# Output of a DFT surrogate for materials that may not exist (not simulated directly)

At the ML-r2SCAN+rVV10 with HSE06 band edges level, an antimony (011̄2) contact to monolayer germanium monosulfide (remark: this method failed a lab check) shows an n-SBH of 1.14 eV.
According to ML-r2SCAN+rVV10, W₂TiCoS₆ (space group #166) has a plasma frequency of 1.35 eV.